Estimates from a network trained on simulations for known or invented materials.

CuCrNO4 (-114) in P-1, #2, from the bulk band edges | ML-r2SCAN+U | VBM depth below vacuum: 5.97 eV